Machine-learning estimates, not calculations

When tetragonal CuAl2(101) grown on face-centered cubic Ag(100) is calculated with ML-predicted r²SCAN+rVV10, the work of separation is 2.23 J/m2.
We ran ML-predicted r²SCAN+rVV10 on cubic Co2MnSi(111) grown on orthorhombic YSi(111) and found that its work of separation is 3.55 J/m2.